A fitted model's guesses:

| compound | space group | system | method | remark | result |
|---|---|---|---|---|---|
| Hg2Mg3S5 | C2 | - | ML-r²SCANh | - | static dielectric constant 9.7 |
| glassy 46Nb2O5-54ZrO2 (mol%) | - | - | ML-r²SCAN+rVV10 | a learned potential made the glass | elastic modulus 90 GPa |
| NaTa3O8 | C2/c | - | ML-r²SCAN | - | predicted band gap Eg 3.88 eV |
| (001)-oriented CaMgSc6Sb2Pd7 surface | P2/m | - | ML-RPBE | - | E_ads(O) from RPBE -0.83 eV |
| PbCaSn2O6 | R3 | - | ML-r²SCAN, quasi-harmonic to first order | - | mean linear thermal expansion coefficient at room temperature from r2SCAN 6.9 ppm/K |
| (11-20)-oriented ZnAl5Si surface | R3m | - | ML-RPBE | - | E_ads(H) from RPBE 0.05 eV |
| CoSi on a CdSe(0001) substrate | - | - | ML-r²SCAN | - | specific interfacial energy 1.81 J m-2 |
| Sb2GeO4 | Cmcm | - | ML-r²SCAN | - | formation energy -1.15 eV per atom |
| SrCu3O4 | Cmmm | Sr and Cu on each other's sites, charge: 0 | ML-r²SCAN | - | total energy change on exchanging the positions of two nearby atoms 2.36 eV |
| MgCd4Te5 | I-4m2 | N on the Te site | ML-r²SCAN+rVV10 with HSE06 band edges | further charges may be stable | (0/-) defect level above the top of the valence band 0.07 eV |
| Ba2Ca(BO3)2 | C2/m | C on the B site | ML-r²SCAN with HSE06 band edges | further charges may be stable | (+/0) defect level above the top of the valence band 3.61 eV |
| LaCu2GeP | P4/nmm | Cu and La on each other's sites, charge: 0 | ML-r²SCAN | - | total energy change on exchanging the positions of two nearby atoms 4.72 eV |
| CoTi3O7 | P-1 | O vacancy, in the growth limit that most favours this defect | ML-r²SCAN with HSE06 band edges | further charges may be stable | formation energy for EF in the middle of the band gap 0.30 eV |
| Eu3Co2Sn3Rh2S6 | Pmma | - | ML-r²SCAN | without LO-TO splitting | top zone-centre optical mode 360 cm⁻¹ |
| Ta host with O solute at T = 800 K | - | - | ML-r²SCAN | - | GB segregation free energy -1.33 eV |
| hexagonal BaAl2O4(0001)/hexagonal MoS2(0001) heterostructure | - | - | ML-r²SCAN+rVV10 with HSE06 band edges | - | VBM of BaAl2O4 relative to MoS2 -0.90 eV |